Neural-network predictions for real and hypothetical materials (not first-principles results)

When Ti$_{6}$In$_{3}$Ni$_{51}$Sb$_{8}$ (No. 194) is calculated with ML-PBEsol+SOC, the room-temperature resistivity is 56 uOhm cm.

We ran ML-r2SCAN on La2PdAgV2O2 (R-3m) and found that its ħω_p is 2.13 eV.

We ran ML-r2SCAN on V$_\text{Ge}^{×}$ in Y$_{2}$Ge$_{3}$N$_{4}$ (No. 156) (Ge-rich limit) and found that its formation energy is 0.56 eV.

We ran ML-r2SCAN on the (100) surface of Ba2Sc2WO8 (P21/c) and found that its ionization potential (IP) is 5.32 eV.